Surrogate-model predictions

Compound  Space group  Case  Functional  Result
wurtzite GaN  -  mobile interstitial Re [+1]  ML-r2SCAN  migration energy 1.59 eV
HfZrO4  Pc  C at a site normally held by Zr with N at a site normally held by O as its nearest neighbour, an ordered alloy  surrogate HSE06  binding energy for E_F pinned at mid-gap 1.08 eV